Compound, Space group, Theory, Result
Ga2N, I4/m, ML-DFT-r2SCAN, direction-averaged coefficient of linear thermal expansion (CLTE) at room temperature 11.3 ×10⁻⁶ K⁻¹
Ra₃Sb₂O, "P1, no. 1", "ML-r²SCAN, quasi-harmonic to first order", r²SCAN orientation-averaged coefficient of linear thermal expansion at room temperature 15.5 ×10⁻⁶ K⁻¹
Zr₃Al₂C, "P4₁32, no. 213", ML-DFT-r2SCAN, direction-averaged coefficient of linear thermal expansion (CLTE) at room temperature 7.4 ×10⁻⁶ K⁻¹
MgBiO2Br, I4mm, "ML-r²SCAN+rVV10, quasi-harmonic to first order", r²SCAN orientation-averaged coefficient of linear thermal expansion at room temperature 15.2 ×10⁻⁶ K⁻¹
Pb₂HfO₄, "P4₂/mbc, no. 135", ML-DFT-r2SCAN, direction-averaged coefficient of linear thermal expansion (CLTE) at room temperature 5.3 ×10⁻⁶ K⁻¹
Ag3Zn4Al2, C2/m, "ML-r²SCAN, quasi-harmonic to first order", r²SCAN orientation-averaged coefficient of linear thermal expansion at room temperature 21.0 ×10⁻⁶ K⁻¹
CeS₂, "Fm-3m, no. 225", ML-DFT-r2SCAN, direction-averaged coefficient of linear thermal expansion (CLTE) at room temperature 12.5 ×10⁻⁶ K⁻¹
La₂CdO₄, "Pnma, no. 62", "ML-r²SCAN, quasi-harmonic to first order", r²SCAN orientation-averaged coefficient of linear thermal expansion at room temperature 6.9 ×10⁻⁶ K⁻¹
ZrRhP, Pnma, ML-DFT-r2SCAN, direction-averaged coefficient of linear thermal expansion (CLTE) at room temperature 8.5 ×10⁻⁶ K⁻¹
TaB, Cmcm, ML-DFT-r2SCAN, direction-averaged coefficient of linear thermal expansion (CLTE) at room temperature 4.8 ×10⁻⁶ K⁻¹
Ca₉TeC₉Se₂, "P3m1, no. 156", "ML-r²SCAN, quasi-harmonic to first order", r²SCAN orientation-averaged coefficient of linear thermal expansion at room temperature 12.2 ×10⁻⁶ K⁻¹
Ca₂NbAlGe₆, "C222, no. 21", ML-DFT-r2SCAN, direction-averaged coefficient of linear thermal expansion (CLTE) at room temperature 14.6 ×10⁻⁶ K⁻¹
PrNd₃O₆, "C2/m, no. 12", "ML-r²SCAN, quasi-harmonic to first order", r²SCAN orientation-averaged coefficient of linear thermal expansion at room temperature 7.4 ×10⁻⁶ K⁻¹
Ni3Ga4, P-3c1, "ML-r²SCAN, quasi-harmonic to first order", r²SCAN orientation-averaged coefficient of linear thermal expansion at room temperature 13.4 ×10⁻⁶ K⁻¹
WFe₂B₃, "Cmcm, no. 63", "ML-r²SCAN, quasi-harmonic to first order", r²SCAN orientation-averaged coefficient of linear thermal expansion at room temperature 6.8 ×10⁻⁶ K⁻¹
YSi2In, Fm-3m, ML-DFT-r2SCAN, direction-averaged coefficient of linear thermal expansion (CLTE) at room temperature 18.3 ×10⁻⁶ K⁻¹